Output of a DFT surrogate for materials that may not exist (not first-principles results)

ML-r²SCAN run on Au₂CaMg₂Sn₂ (R-3m) finished: lowest plasma frequency = 3.94 eV
ML-r²SCAN+rVV10 run on AgSnSb2Te4 (P2/m) finished: lowest plasma frequency = 4.64 eV
ML-r²SCAN run on BaMg16Sc6Al6 (P63/mcm) finished: lowest plasma frequency = 2.28 eV
ML-r²SCAN run on Mn2V3Ga (R-3m) finished: lowest plasma frequency = 2.55 eV
ML-r²SCAN run on C₇Nb₃Pt (Cmcm) finished: lowest plasma frequency = 2.34 eV
ML-r²SCAN run on Sr4Ga16GePb3 (R-3m) finished: lowest plasma frequency = 2.85 eV
ML-r²SCAN run on Cu₃Ga₂Sc₄V₃ (Cm) finished: lowest plasma frequency = 1.26 eV
ML-r²SCAN run on AlGa₄Ti₃ (Pmma) finished: lowest plasma frequency = 2.60 eV
ML-r²SCAN run on N₂Ni₃Zr (C2/m) finished: lowest plasma frequency = 1.94 eV
ML-r²SCAN run on Ca9MgCo3NiP13 (P63/mmc) finished: lowest plasma frequency = 0.66 eV
ML-r²SCAN+rVV10 run on CuInZrTe4 (Cm) finished: lowest plasma frequency = 0.39 eV
ML-r²SCAN run on BaPd₅Si (P4/mmm) finished: lowest plasma frequency = 3.43 eV